Estimates from a network trained on simulations for possibly hypothetical materials (not calculations)

crystal	space group	functional	result
Ca5Mg4Tl3Ni2	P4/mmm	ML-r2SCAN	transverse elastic wave velocity v_t 2.1 km/s
MgB9Al	R-3m	ML-r2SCAN	sub-gap reflectivity R 0.24
SrZnFe9Si3Ru	P3m1	ML-r2SCAN	second-order elastic constant C33 192 GPa
hexagonal CaPd	P6_3/mmc, no. 194	ML-r2SCAN	ħω_p (max) 5.5 eV
CoRh2Pd	Pm-3m	ML-r2SCAN	incompressibility K 215 GPa
Y2Te2P2SeO	P3	ML-r2SCAN	non-SOC r2SCAN band gap 0.6 eV
monoclinic Sc8Mo10C2N11	Cm, no. 8	ML-r2SCAN	average volume per atom 12 A^3/atom
monoclinic Te2Sr3Sb4	P2_1/c, no. 14	ML-r2SCAN+rVV10	predicted direct gap E_g,dir with spin-orbit coupling included 0.7 eV